Within ML-HSE06, the Ni_Zr defect in Ba2ZrO4 (barium zirconium oxide) (I4/mmm) (remark: further charges may be stable) is found to have a transition level above valence band (0/-1) of 1.16 eV.
Paired Pb-on-Zr and Zr-on-Pb antisites in Pb7ZrO16 (lead zirconium oxide) (P-1) (charge: 0) was studied in ML-r²SCAN, where its energy to exchange two nearby atoms equals 0.13 eV.